Learned estimates of DFT results for possibly hypothetical materials (not simulated directly)

| crystal | space group | case | theory | valence band maximum below the vacuum level [eV] |
|---|---|---|---|---|
| KTlO2 | R-3m | (21-34) surface, from the bulk band edges | ML-hybrid DFT (HSE06) | 5.2 |
| SrSbF5 | Pbcm | (121) surface, from the bulk band edges | ML-DFT (r2SCAN) | 7.4 |
| Co2O6Te(11-20) surface | R-3 | from the bulk band edges | ML-hybrid DFT (HSE06) | 9.0 |
| silver aluminum sulfide (AgAlS2) | P3m1 | (11-20) facet, from the bulk band edges | ML-hybrid DFT (HSE06) | 6.4 |
| Ce3N11Si6(111) surface | P4bm | from the bulk band edges | ML-DFT (r2SCAN) | 4.0 |
| copper vanadium sulfide (CuV2S6) | P-1 | (001) facet, from the bulk band edges | ML-hybrid DFT (HSE06) | 6.3 |
| K6AlTl4InO12 | C2/m | (131) surface, from the bulk band edges | ML-hybrid DFT (HSE06) | 5.0 |
| Ca3NP(201) surface | Pnma | from the bulk band edges | ML-DFT (r2SCAN) | 2.2 |
| GeNb4O14Ti(210) surface | Pm | from the bulk band edges | ML-hybrid DFT (HSE06) | 8.7 |
| yttrium osmium fluoride (Y11OsF36) | P1 | (111) facet, from the bulk band edges | ML-hybrid DFT (HSE06) | 7.3 |
| TaRuAs | F-43m | (331) surface, from the bulk band edges | ML-DFT (r2SCAN) | 4.4 |
| CaB4O7 | Pmn21 | (100) surface, from the bulk band edges | ML-DFT (r2SCAN) | 5.7 |